Neural-network predictions

ML-r²SCAN+rVV10 run on Ba₇Ge₄Sb₂Se₁₁S₉ (P1) finished: estimated least direct gap with spin-orbit coupling = 1.83 eV
ML-GW (G₀W₀@r²SCAN) run on YSnAsO₄ (Pna2₁) finished: estimated least direct gap with spin-orbit coupling = 4.30 eV
ML-HSE run on CaGa4P4Se (R3) finished: estimated least direct gap with spin-orbit coupling = 2.14 eV
ML-r²SCAN+rVV10 run on VAs₂Se₆ (Fdd2) finished: estimated least direct gap with spin-orbit coupling = 0.62 eV
ML-HSE run on In4Si3O12 (P-1) finished: estimated least direct gap with spin-orbit coupling = 4.25 eV
ML-r²SCAN run on Fr₃Cs₃Te₂O₈F₂ (P4̄) finished: estimated least direct gap with spin-orbit coupling = 3.43 eV
ML-HSE run on FrCsRb2Cl4 (I4mm) finished: estimated least direct gap with spin-orbit coupling = 5.77 eV
ML-HSE run on ordered Hg₀.₅Cd₀.₅Se (R3m) finished: estimated least direct gap with spin-orbit coupling = 0.38 eV